Surrogate-model predictions

GaAs(111)B grown on AgScSe₂(10-10) by ML-r2SCAN+rVV10 → work of separation per unit area 0.8 J/m2
TaP(101) grown on CaCrO₄(110) by ML-r2SCAN+rVV10 (remark: this method failed a lab check: work of separation) → work of separation per unit area 1.3 J/m2